These calculated values have been blurred a little, so none is exact

compound  space group  case  theory  remark  result
ZnO  -  Inᵢ migration, charge state +3  approximate r2SCAN  r2SCAN's barrier changed by +0.34 eV from the smaller supercell to the larger, so it may not be converged in the cell's size  migration barrier (within the (0 0 1) plane) 1.26 eV
garnet Y₃Al₅O₁₂  -  Zrᵢ migration, charge state +4  approximate HSE06  In r2SCAN a form with the displaced host atom further from the guest, or the host further rearranged, lies up to 0.2 eV below the lowest compact form  migration barrier (in all three dimensions) 1.51 eV
Al2O3  R-3c  Li migration by the interstitial mechanism, corundum, charge +1  approximate r2SCAN  -  migration barrier (within the (0 0 1) plane) 2.74 eV
HfO2  Pca21  Al migration by the vacancy mechanism, polar orthorhombic, on Hf's site, paired with a vacancy of Hf, charge -5  approximate r2SCAN  The guest and the vacancy have formal charges of one sign, so they may repel, and be kept together only by the definition  migration barrier (along [0 0 1]) 1.99 eV